| Formula | Functional | Remark | Electron barrier [eV] |
|---|---|---|---|
| LaSn₃ on top of AlN(0001) | ML-r²SCAN with HSE06 band edges | this method failed a lab check | 2.33 |
| RuSb on top of GaSb(001) | ML-r²SCAN with HSE06 band edges | this method failed a lab check | 0.46 |